Estimates only: a machine-learned model predicted what each named method would give, and no value below is a calculation or measurement. Some random noise has been added.

With exchange and correlation described by estimated r2SCAN meta-GGA, the segregation energy per atom (most stable interface position minus a position inside the semiconductor) for an interstitial Zn atom where Ca meets SiGe(110) (remark: an idealized interface) is -1.8 eV.
Estimated r2SCAN meta-GGA predicts the interfacial segregation energy (energy at the preferred interface site, taking the semiconductor interior as zero) for one Mo atom in an interstitial position at an interface site in the PtSi/Ge(111) stack (remark: an idealized interface) to be about -2.3 eV.
Note on one B atom in place of a host Si atom at the interface of Si(100) with an overlayer of Mg0.8Al0.2O1.1 (remark: an idealized interface; a learned potential made the glass): dopant segregation energy with estimated r2SCAN meta-GGA is -0.4 eV.
Within estimated HSE06 hybrid DFT, the association energy for neutral pair from neutral constituents (> 0 is attractive) for a vacancy on the S sublattice complexed with a Ta interstitial in cubic zinc sulfide comes to 3.23 eV.
The estimated r2SCAN meta-GGA result for the interfacial dopant segregation energy of one Ga atom in place of a host Si atom at an interface site in the AuAl2 (fluorite type)/Si(100) stack (remark: an idealized interface) is -1.0 eV.
In this work, the interfacial work of separation for the Cr(110)/A-type sesquioxide-structured La2O3(0001) boundary decorated with O at 2.8 atoms per nm² (remark: this method failed a lab check: a work of adhesion's change between two substrates) at the estimated r²SCAN+rVV10 level is 1.88 J/m^2.
